{"formula": "MoSr on amorphous ZrO2", "xc": "ML-DFT (r2SCAN)", "remark": "a learned potential made the glass; this method failed a lab check", "Φ_m,eff [eV]": 3.56}
{"formula": "a-HfO₂–NbPd interface", "xc": "ML-DFT (r2SCAN)", "remark": "a learned potential made the glass; this method failed a lab check", "Φ_m,eff [eV]": 4.07}
{"formula": "a-Al₂O₃–CdTl interface", "xc": "ML-DFT (r2SCAN)", "remark": "a learned potential made the glass; this method failed a lab check", "Φ_m,eff [eV]": 3.76}
{"formula": "a-Al₂O₃–largely disordered La₃Ru interface", "xc": "ML-DFT (r2SCAN)", "remark": "a learned potential made the glass; this method failed a lab check", "Φ_m,eff [eV]": 3.23}
{"formula": "a-ZrO₂–largely disordered BeTa interface, interfacial oxygen 4.5 nm⁻²", "xc": "ML-DFT (r2SCAN)", "remark": "a learned potential made the glass; this method failed a lab check", "Φ_m,eff [eV]": 3.71}
{"formula": "a-HfSiO₄–crystalline Pd₃V interface", "xc": "ML-DFT (r2SCAN)", "remark": "a learned potential made the glass; this method failed a lab check", "Φ_m,eff [eV]": 4.82}
{"formula": "InPt on amorphous ZrO2", "xc": "ML-DFT (r2SCAN)", "remark": "a learned potential made the glass; this method failed a lab check", "Φ_m,eff [eV]": 4.19}
{"formula": "a-HfO₂–Zr₃Sn interface", "xc": "ML-DFT (r2SCAN)", "remark": "a learned potential made the glass; this method failed a lab check", "Φ_m,eff [eV]": 3.52}
{"formula": "a-ZrO₂–largely disordered Pb₃Zr interface, interfacial oxygen 2 nm⁻²", "xc": "ML-DFT (r2SCAN)", "remark": "a learned potential made the glass; this method failed a lab check", "Φ_m,eff [eV]": 3.82}
{"formula": "a-ZrO₂–largely disordered MgNi interface, interfacial oxygen 2 nm⁻²", "xc": "ML-DFT (r2SCAN)", "remark": "a learned potential made the glass; this method failed a lab check", "Φ_m,eff [eV]": 3.61}
{"formula": "a-HfSiO₄–Cd interface", "xc": "ML-DFT (r2SCAN)", "remark": "a learned potential made the glass; this method failed a lab check", "Φ_m,eff [eV]": 4.02}
{"formula": "a-HfO₂–Hf₃V interface, interfacial oxygen 4.5 nm⁻²", "xc": "ML-DFT (r2SCAN)", "remark": "a learned potential made the glass; this method failed a lab check", "Φ_m,eff [eV]": 3.53}
{"formula": "a-SiO₂–Ru₃Sc interface", "xc": "ML-DFT (r2SCAN)", "remark": "a learned potential made the glass; this method failed a lab check", "Φ_m,eff [eV]": 3.81}
{"formula": "a-HfO₂–Cu₃Ti interface", "xc": "ML-DFT (r2SCAN)", "remark": "a learned potential made the glass; this method failed a lab check", "Φ_m,eff [eV]": 3.82}
{"formula": "a-Al₂O₃–crystalline Pd interface", "xc": "ML-DFT (r2SCAN)", "remark": "a learned potential made the glass; this method failed a lab check", "Φ_m,eff [eV]": 5.33}
{"formula": "Ba3In on amorphous ZrO2", "xc": "ML-DFT (r2SCAN)", "remark": "a learned potential made the glass; this method failed a lab check", "Φ_m,eff [eV]": 3.52}
{"formula": "a-HfO₂–Au₃Ba interface, interfacial oxygen 2 nm⁻²", "xc": "ML-DFT (r2SCAN)", "remark": "a learned potential made the glass; this method failed a lab check", "Φ_m,eff [eV]": 4.05}
{"formula": "a-HfSiO₄–Zr₃Nb interface", "xc": "ML-DFT (r2SCAN)", "remark": "a learned potential made the glass; this method failed a lab check", "Φ_m,eff [eV]": 3.95}
{"formula": "a-ZrO₂–PdSb interface", "xc": "ML-DFT (r2SCAN)", "remark": "a learned potential made the glass; this method failed a lab check", "Φ_m,eff [eV]": 4.69}
{"formula": "a-HfO₂–BaPb interface", "xc": "ML-DFT (r2SCAN)", "remark": "a learned potential made the glass; this method failed a lab check", "Φ_m,eff [eV]": 3.29}
{"formula": "a-ZrO₂–SbLa interface", "xc": "ML-DFT (r2SCAN)", "remark": "a learned potential made the glass; this method failed a lab check", "Φ_m,eff [eV]": 3.57}
{"formula": "a-HfO₂–VFe interface", "xc": "ML-DFT (r2SCAN)", "remark": "a learned potential made the glass; this method failed a lab check", "Φ_m,eff [eV]": 3.86}
{"formula": "NiSr on amorphous Al2O3", "xc": "ML-DFT (r2SCAN)", "remark": "a learned potential made the glass; this method failed a lab check", "Φ_m,eff [eV]": 3.28}
{"formula": "a-ZrO₂–RuIr interface", "xc": "ML-DFT (r2SCAN)", "remark": "a learned potential made the glass; this method failed a lab check", "Φ_m,eff [eV]": 4.63}